A fitted model's guesses for known or invented materials (not first-principles results)

With ML-DFT-r2SCAN, we obtain for the (21-30) surface plane of CaPt2Sn [P6_3/mmc] a surface formation energy of 1.09 J m-2.

Calculations on Cd4SnGe [R-3m] with ML-DFT-HSE06 yield a predicted band-gap energy of 0.00 eV.

With ML-DFT-r2SCAN, we obtain for Mn2Al3FeSnMo2 [Cmme] a plasma frequency of 2.31 eV.

With ML-r²SCAN+rVV10, we obtain for CsLiPuSe3 [P1] an electron effective mass m* of 11.2 m₀.

With ML-DFT-r2SCAN, we obtain for RbScO2 [I-42d] an E_form of -2.92 eV atom⁻¹.

Calculations on the (111) surface plane of bixbyite-type Pr2O3 (from the bulk band edges) with ML-DFT-HSE06 (remark: 4f levels left out) yield an IP of 6.26 eV.

Calculations on GaAs0.625Sb0.375/In0.9375Al0.0625P on Al0.125Ga0.875As(001) with ML-HSE06 with spin–orbit coupling (remark: this method failed a lab check) yield a valence band step from In0.9375Al0.0625P to GaAs0.625Sb0.375 of 0.88 eV.

With ML-DFT-r2SCAN, we obtain for the (311) surface plane of CsRbSm2S4 [Pmma] a surface formation energy of 0.44 J m-2.

Calculations on amorphous B94Ni6 oxynitride with 19% N with ML-r²SCAN+rVV10 (remark: a learned potential made the glass) yield an elastic modulus (E) of 54 GPa.

Calculations on MnSiO3 [P-1] with ML-DFT-HSE06 yield an ε_inf of 2.97.

With ML-r²SCAN+rVV10, we obtain for Co2Si (101) [Pnma]/HfO2 (10-1) [P2_1/c] (remark: this method failed a lab check) a work of separation per unit area of 1.76 J m-2.

With ML-r²SCAN with HSE06 band edges, we obtain for Yb on Ge(111) (remark: this method failed a lab check) a barrier height ΦBn of 0.41 eV.

With ML-r²SCAN+rVV10, we obtain for TiSi (001) [Pnma]/Ag3PS4 (010) [Pmn2_1] (remark: this method failed a lab check) a work of separation per unit area of 1.48 J m-2.

Calculations on the (10-1) surface plane of LiTi2As3 [C2/c] with ML-DFT-r2SCAN yield a surface formation energy of 0.64 J m-2.

Calculations on TmSb [Fm-3m] with ML-DFT-r2SCAN yield a room-temperature resistivity of 21.4 μΩ·cm.

Calculations on the (101) surface plane of Fe4Ga2B [I4/mcm] with ML-DFT-r2SCAN yield a work function Φ of 4.52 eV.

Calculations on Rb4SrPu3O12 [Im-3m] with ML-DFT-r2SCAN yield an electron effective mass m* of 3.0 m₀.

Calculations on BN (110) [F-43m] on BiVO4 (010) [C2/c] with ML-r²SCAN+rVV10 with HSE06 band edges yield a valence band step from BiVO4 to BN of 0.72 eV.

Calculations on the MoRh3/ZnTe (001) interface with ML-DFT-r2SCAN yield an interfacial energy of 1.09 J m-2.

With ML-DFT-HSE06, we obtain for CsPtLaO4 [Imma] a predicted band-gap energy of 2.30 eV.

Calculations on Zr2Rh3Cu [P-3m1] with ML-DFT-r2SCAN yield a predicted band-gap energy of 0.00 eV.

With ML-r²SCAN+rVV10 with HSE06 band edges, we obtain for HfS3 (001) [P2_1/m] on Ge (100) [Fd-3m] a valence band step from Ge to HfS3 of -1.39 eV.

Calculations on LaIn(AsO4)2 [I-4m2] with ML-DFT-HSE06 yield a predicted band-gap energy of 4.45 eV.

Calculations on amorphous Hf40La36Si24 oxide with ML-r²SCAN with HSE06's shift (remark: a learned potential made the glass; this method failed a lab check) yield a predicted optical band gap Eg from the Tauc plot of 5.78 eV.